compound & space group & functional & transverse speed of sound [km s⁻¹] \\
\hline
AgZrRhZn & F-43m & ML-DFT (r2SCAN) & 1.74 \\
Ti5NbC4 & C2/m & ML-DFT (r2SCAN) & 4.40 \\
ordered Zr1.5Ti1.5Pt & Pmm2, orthorhombic & ML-DFT (r2SCAN) & 2.50 \\
Al3Y2Ge & Pmm2, orthorhombic & ML-DFT (r2SCAN) & 3.56 \\
AgZr2Y2Ba3 & Fm-3m, cubic & ML-DFT (r2SCAN) & 1.63 \\
Co4ZrB4 & Pmmn, orthorhombic & ML-DFT (r2SCAN) & 4.47 \\
NbY3Mg2S8 & Cc, monoclinic & ML-DFT (r2SCAN) & 2.90 \\
FeZr5CaO12 & P1, triclinic & ML-r2SCAN+U+rVV10 & 3.58 \\
InPdBa4 & P1, triclinic & ML-DFT (r2SCAN) & 1.20 \\
InNbTi2 & P4/mmm, tetragonal & ML-DFT (r2SCAN) & 2.76 \\
AlAuAg2 & C2/c, monoclinic & ML-DFT (r2SCAN) & 1.73 \\
CuBrO4H & P1, triclinic & ML-r2SCAN+rVV10 & 2.07 \\
Li3Sc2(PO4)3 & P21/c & ML-DFT (r2SCAN) & 4.17 \\
Pt6VTi & P4/mmm, tetragonal & ML-DFT (r2SCAN) & 2.57 \\
BaHfAs2O8 & P-3m1, trigonal & ML-DFT (r2SCAN) & 2.72 \\
Sc2PdC & R-3m & ML-DFT (r2SCAN) & 3.21 \\
Al2Hf2YSi & Pn-3m, cubic & ML-DFT (r2SCAN) & 2.81 \\
Li2Zn(CO3)2 & R-3 & ML-DFT (r2SCAN) & 3.55 \\
Ru2La9Li6O19 & Pmmn, orthorhombic & ML-DFT (r2SCAN) & 3.04 \\
TaZrGe2Se2 & P4mm, tetragonal & ML-DFT (r2SCAN) & 2.72 \\
Mn3N & P6_322, hexagonal & ML-DFT (r2SCAN) & 3.51 \\
CeAsO3 & P2_1/c, monoclinic & ML-r2SCAN+U & 2.59 \\
CaLa3TlW2O12 & P1 & ML-DFT (r2SCAN) & 2.41 \\
BiHg2P & I-42d, tetragonal & ML-r2SCAN+rVV10 & 1.094 \\